# Surrogate-model predictions for possibly hypothetical materials (not first-principles results)

[ML-r2SCAN+U+rVV10] CaMnAl2I6 [R3, No. 146]: gap to the next-higher conduction band in the same spin channel = 0.04 eV
[ML-r2SCAN+U] MnTi3Sb2(PO4)6 [P1, No. 1]: gap to the next-higher conduction band in the same spin channel = 0.03 eV
[ML-r2SCAN+U] Li4MnPdO6 [C2]: gap to the next-higher conduction band in the same spin channel = 0.11 eV
[ML-r2SCAN meta-GGA] BaAg2CuCl6 [P2_1/c, No. 14]: gap to the next-higher conduction band in the same spin channel = 0.00 eV
[ML-r2SCAN+U] Fe8BO12 [P2/m, No. 10]: gap to the next-higher conduction band in the same spin channel = 0.02 eV
[ML-r2SCAN+rVV10] Tl2Y2CeS6 [C2/m, No. 12]: gap to the next-higher conduction band in the same spin channel = 0.00 eV
[ML-r2SCAN+rVV10] K2NiP2S6 [P2_1/c, No. 14]: gap to the next-higher conduction band in the same spin channel = 0.00 eV
[ML-r2SCAN+U] CeMn(AlO3)2 [Pnma, No. 62]: gap to the next-higher conduction band in the same spin channel = 0.00 eV